Estimates, from a fitted model

For each compound: ML-estimated thermal conductivity [W/(cm K)]; ML-estimated mean atomic volume [Å³]; ML-estimated shear modulus [GPa]; ML-estimated Debye temperature [K]
Na0.8Ag0.2InSe2, 0.0088 26.9 13 180
CsLuSe2, 0.0171 31.0 24 200
Ca8Sn3Ge, 0.0096 31.0 20 270
Li2FeLuF8, 0.0276 11.69 33 390
AgBiTeS, 0.00398 25.9 16 160
SmSiSe3 [R-3], 0.0112 25.5 22 210
CoSbO, 0.063 14.13 77 410
Co18.95C0.05Si12 [C2], 0.138 11.17 100 530
Cd0.7Be0.3Te, 0.0188 29.7 18 190
ErIrSb, 0.084 20.9 56 230
Hf4Si3Ni [I-42m], 0.154 16.72 100 380
Ca1.008Cd0.3936Mg0.5904Fe0.005Mn0.003C2O6, 0.0363 11.05 41 500
KSn3I13, 0.00426 44.6 5.0 98
Sm5Br8, 0.0091 31.8 12 170
MnBi2Se5, 0.0096 26.2 16 160
Zn2H10C12S2O11 [C2/c], 0.0197 10.52 10 300